A fitted model's guesses for materials that may not exist (not simulated directly)

## LiTm(SO4)2 (P-1)
ML-r2SCAN meta-GGA results
hole mass: 6.3 m_e

## Y3NTe3 (P2_1/c)
ML-r2SCAN and r2SCAN+rVV10 results
electronic permittivity: 8.3

## melt-quenched amorphous Ge0.4Se0.37As0.23
ML-r2SCAN with HSE06's shift results
remark: a learned potential made the glass; this method failed a lab check
predicted Tauc gap: 0.79 eV

## Y6Al7Ga8Si7 (P63/mmc)
ML-r2SCAN meta-GGA results
plasma frequency: 3.03 eV